ML estimates for materials that may not exist:

When BL LaBr2 is calculated with ML-r2SCAN+rVV10 (remark: this method failed a lab check), the work of separation is 0.201 J/m². When BL CdSeO3(H2O) is calculated with ML-r2SCAN+rVV10 (remark: this method failed a lab check), the work of separation is 0.256 J/m². When bilayer AgIO2 is calculated with ML-r2SCAN+rVV10 (remark: this method failed a lab check), the work of separation is 0.615 J/m². We ran ML-r2SCAN+rVV10 on bilayer Zr2GaAsTe2 (remark: this method failed a lab check) and found that its work of separation is 0.390 J/m². When BL ThTe2I2 is calculated with ML-r2SCAN+rVV10 (remark: this method failed a lab check), the work of separation is 0.214 J/m². When BL MgAsSe3 is calculated with ML-r2SCAN+rVV10 (remark: this method failed a lab check), the work of separation is 0.242 J/m². When the In2Te5 bilayer (space group No. 15) is calculated with ML-r2SCAN+rVV10 (remark: this method failed a lab check), the work of separation is 0.283 J/m². When BL WS2 is calculated with ML-r2SCAN+rVV10 (remark: this method failed a lab check), the work of separation is 0.344 J/m². When BL MoO2 is calculated with ML-r2SCAN+rVV10 (remark: this method failed a lab check), the work of separation is 0.452 J/m². We ran ML-r2SCAN+rVV10 on BL HfBr3 (remark: this method failed a lab check) and found that its work of separation is 0.211 J/m². We ran ML-r2SCAN+rVV10 on BL CuC2NZn2Br (remark: this method failed a lab check) and found that its work of separation is 0.313 J/m². We ran ML-r2SCAN+rVV10 on BL NbInTe4 (remark: this method failed a lab check) and found that its work of separation is 0.324 J/m². We ran ML-r2SCAN+rVV10 on bilayer HfS2 (remark: this method failed a lab check) and found that its work of separation is 0.273 J/m². We ran ML-r2SCAN+rVV10 on BL Mg2Al2S5 (remark: this method failed a lab check) and found that its work of separation is 0.246 J/m². We ran ML-r2SCAN+rVV10 on BL MnBr2 (remark: this method failed a lab check) and found that its work of separation is 0.195 J/m². We ran ML-r2SCAN+rVV10 on BL PtI4 (remark: this method failed a lab check) and found that its work of separation is 0.267 J/m². When BL HfNI is calculated with ML-r2SCAN+rVV10 (remark: this method failed a lab check), the work of separation is 0.277 J/m². We ran ML-r2SCAN+rVV10 on the Ga2Si2O5(OH)4 bilayer (space group No. 1) (remark: this method failed a lab check) and found that its work of separation is 0.371 J/m². We ran ML-r2SCAN+rVV10 on BL TiTaS4 (remark: this method failed a lab check) and found that its work of separation is 0.339 J/m². We ran ML-r2SCAN+rVV10 on BL CrOCl (remark: this method failed a lab check) and found that its work of separation is 0.238 J/m². We ran ML-r2SCAN+rVV10 on the SbCl(OH)2 bilayer (space group No. 62) (remark: this method failed a lab check) and found that its work of separation is 0.518 J/m². We ran ML-r2SCAN+rVV10 on BL LaCl2 (remark: this method failed a lab check) and found that its work of separation is 0.211 J/m². When BL Mo2SbTe2 is calculated with ML-r2SCAN+rVV10 (remark: this method failed a lab check), the work of separation is 0.371 J/m². We ran ML-r2SCAN+rVV10 on BL Ac2PI2 (remark: this method failed a lab check) and found that its work of separation is 0.207 J/m².